Within ML-r2SCAN, BiZn2VO6 (Pnma) is found to have an electronic part of the relative permittivity at the r²SCAN level of 4.46. Within ML-r2SCAN, sodium magnesium beryllium fluoride (NaMgBeF5) (P1) is found to have an ion-clamped dielectric constant of 1.86. RhCd2O2(AsO4) (Cmc2_1) was studied in ML-HSE06, on the structure from r2SCAN, where its high-frequency dielectric constant (HSE06) equals 4.13. Ba2Ag2SeOF2 (P4mm) was studied in ML-r2SCAN, where its ion-clamped dielectric constant equals 4.66.